Values estimated by a neural network for real and hypothetical materials (not first-principles results).

Within ML-DFT-r2SCAN, Yb<sub>3</sub>La<sub>2</sub>TeAs<sub>2</sub>S in No. 82 is found to have a formation energy of -1.80 eV per atom.

the In<sub>0.3125</sub>Al<sub>0.5</sub>Ga<sub>0.1875</sub>N/In<sub>0.125</sub>Al<sub>0.4375</sub>Ga<sub>0.4375</sub>N heterojunction, coherently strained to (10−10)-oriented Al<sub>0.1875</sub>Ga<sub>0.8125</sub>N was studied in ML-HSE06+SOC (remark: this method failed a lab check), where its electron barrier from the first layer into the second equals 0.44 eV.

Within ML-r2SCAN+rVV10, SnAgGe<sub>2</sub>Te<sub>4</sub> in No. 10 is found to have a bulk modulus of 57 GPa.

the ZrSeS bilayer was studied in ML-r2SCAN+rVV10 (remark: this method failed a lab check), where its work of separation equals 0.278 J/m².

A neutral Ni vacancy defect in Ni<sub>2</sub>SrS<sub>4</sub> in No. 11 (Ni-rich chemical potentials) was studied in ML-DFT-r2SCAN, where its formation energy equals 1.84 eV.

SnSiTe<sub>3</sub> in No. 14 was studied in ML-DFT-r2SCAN (remark: without LO-TO splitting), where its highest zone-center phonon equals 423 cm⁻¹.

Within ML-r2SCAN+rVV10 with HSE06 band edges, F-43m ZnTe(100) on R-3m Bi2Se3(0001) is found to have a valence offset (film less substrate) of 1.14 eV.

A Sb vacancy defect in Au<sub>3</sub>Sm<sub>3</sub>Sb<sub>4</sub> in No. 220 (defect formation energy minimized over growth conditions) was studied in ML-r2SCAN+rVV10 with HSE06 band edges (remark: further charges may be stable), where its formation energy with Fermi level in mid gap equals 2.06 eV.